the a-HfO2–Ti3Hf interface, interfacial oxygen 7 nm⁻² was studied in ML-r2SCAN meta-GGA (remark: a learned potential made the glass; this method failed a lab check), where its WF_eff equals 3.57 eV.
Within ML-r2SCAN meta-GGA, the a-HfO2–Mo3Ru interface (remark: a learned potential made the glass; this method failed a lab check) is found to have a WF_eff of 3.93 eV.